formula & symmetry & case & method & remark & result \\
\hline
BeCo/Si(001) stack & - & - & ML-r2SCAN with HSE06 band edges & this method failed a lab check & electron injection barrier 0.52 eV \\
ZnGa6AgPt2Pb & P4mm & - & ML-PBEsol + SOC & - & resistivity ρ at 300 K 20.4 μΩ-cm \\
BaGeO2(SO4) & P21/c & (30-2) surface & ML-RPBE & - & RPBE adsorption energy of N 2.67 eV \\
Cs1 Sb1 Sn1 & P2_1/m, no. 11 & - & ML-r2SCAN+rVV10, quasi-harmonic to first order & - & average linear CTE at 300 K (r2SCAN) 18.9 ppm/K \\
film of Pd3Au on amorphous Al2O3 & - & - & ML-r2SCAN & a learned potential made the glass & work per unit area to separate the interface without relaxation 0.91 J m-2 \\
Al1 N8 Zr7 & Fm-3m, no. 225 & neutral v_N, N-rich growth conditions & ML-r2SCAN & - & E_form 3.09 eV \\
hexagonal CuAlO2(10-10) grown on rhombohedral Ca2AsI(10-14) & - & - & ML-r2SCAN+rVV10 & this method failed a lab check & work of separation (WoS) 0.63 J m-2 \\
Mg1 Na2 Si1 Te4 & I-42m, no. 121 & Fe_Mg & an ML model of the study of a defect (r2SCAN+rVV10, against HSE06's band edges) & further charges may be stable & mid-gap defect formation energy in the most favourable chemical-potential limit 0.40 eV \\